Properties predicted by machine learning for real and hypothetical materials:

[ML-r2SCAN+rVV10 with HSE06 band edges] TaN (100) [Fm-3m]/SnO2 (100) [P4_2/mnm] stack (remark: this method failed a lab check): Schottky barrier to the conduction band = -0.51 eV
[ML-HSE06] Tl2PdCl5 in Pbam: predicted band gap = 0.97 eV
[ML-r2SCAN] melt-quenched amorphous Al2O3-P2O5-GeO2 (molar ratio 74.5:14.2:11.3) (remark: a learned potential made the glass): static k value = 7.49
[ML-r2SCAN] orthorhombic Ba2CuInS4 in Pna2_1: hole effective mass = 2.70 m_0
[ML-r2SCAN with HSE06's shift] amorphous La42Se58 (remark: a learned potential made the glass; this method failed a lab check): predicted Tauc optical gap = 2.68 eV
[ML-r2SCAN] tetragonal Ba3Mg4Ni in P4/mmm, (103) face: surface energy γ = 0.47 J/m2
[ML-r2SCAN+rVV10] Pnma TlAgTe(100) on Fm-3m Pd(111) (remark: this method failed a lab check): ideal work of separation = 1.89 J/m2
[ML-r2SCAN] orthorhombic Tl2SnS4 in Cmmm, neutral point defect V_{S}, S-rich growth conditions: defect formation energy = 1.02 eV
[ML-r2SCAN] triclinic Ti10Al5Si6Ni9 in P1: G = 94 GPa
[ML-r2SCAN] orthorhombic Ti3Pd2Si2P3 in Pnma: predicted band gap = 0.00 eV
[ML-PBEsol] Ca2Cd4Ag12O3 in P-6: resistivity ρ at 300 K = 15.1 μΩ cm
[ML-HSE06] rhombohedral YIn3Te6 in R3m: predicted band gap = 0.46 eV